Rough figures, taken from calculations and perturbed at random

m-zirconium dioxide, defect pair of a substitutional Ge impurity at the Zr site and the O self-interstitial (Ge_Zr–O_i)
functional: approximate HSE06 hybrid DFT
complex binding energy (Ge_Zr^{-2} + O_i^{-2} ⇌ (Ge_Zr–O_i)^{-4}, isolated defects minus complex): -0.5 eV

4H-SiC in P63mc, Mg on Si's site next to Ti on Si's site
functional: approximate HSE06 hybrid DFT
complex binding energy (Fermi level in the middle of the gap, isolated defects minus complex): 0.18 eV

hexagonal gallium(III) nitride, defect pair of a substitutional Cd impurity at the Ga site and a substitutional Zn impurity at the Ga site (Cd_Ga–Zn_Ga)
functional: approximate HSE06 hybrid DFT
complex binding energy (Cd_Ga^{0} + Zn_Ga^{-1} ⇌ (Cd_Ga–Zn_Ga)^{-1}, isolated defects minus complex): 0.58 eV

ZnTe (zinc telluride) in F-43m, defect pair of a substitutional P impurity at the Te site and a Zn monovacancy (P_Te–V_Zn)
functional: approximate HSE06 hybrid DFT
remark: P_Te–v_Zn can rearrange into a lower defect
complex binding energy (neutral defects, isolated defects minus complex): 0.6 eV